{"formula": "Be4Ge4O11", "sg": "Pmc21", "xc": "ML-DFT-r2SCAN", "ρ [g/cc]": 4.14}
{"formula": "monoclinic K₃AlO₃", "sg": "C2/m", "xc": "ML-r2SCAN+U", "ρ [g/cc]": 2.58}